Output of a DFT surrogate.

IrF3 (10-14)/La2TiO5 (001) interface by ML-r2SCAN+rVV10 with HSE06 band edges -> valence-band edge of the film above that of the substrate 1.38 eV
Sc0.27Ge0.4Te0.05S0.28 glass by ML-r2SCAN+rVV10 (remark: a learned potential made the glass) -> tensile modulus 64 GPa
Th5CrSb3 (P6_3/mcm), (21-30) facet by ML-r2SCAN+rVV10 -> workfunction 3.65 eV
Ca2NiRuO6 (I4/m), neutral O vacancy, O-rich by ML-r²SCAN -> ΔE_f 2.12 eV